Estimates, from a fitted model

# ML-estimated heat of formation [eV/atom]; ML-estimated bulk modulus [GPa]; ML-estimated thermal conductivity k [W/m·K]; ML-estimated highest zone-centre phonon frequency [cm⁻¹]
Bi4Hf3Ir4, -0.57 153 3.36 192
K3Mn5Ga3Te11, -0.67 20.1 1.20 229
Nb6.81Rh6.19, -0.40 229 40.5 230
CuRuF6, -1.87 25.0 2.77 583
hexagonal erbium disilicide, -0.55 96 27.5 407
Pt2NiSi, -0.58 237 4.98 330
KRb2CeCl6, -2.44 17.8 0.83 253
Ho2TeO2, -3.27 91 4.19 491
NbZn5, -0.17 108 32.7 266
Nb2W [#139], -0.03 217 73 249
Bi0.6N0.4 [R-3m], 0.32 57 6.6 383
Sr3CeFe4O11, -2.58 137 3.58 689
AsF3 (arsenic trifluoride), -2.19 9.1 1.29 686
I2Zn11, -0.23 47.2 7.6 218
Zn(ClO3)2, -0.42 20.9 1.63 1100
Sm5Si3N9, -1.63 150 3.09 920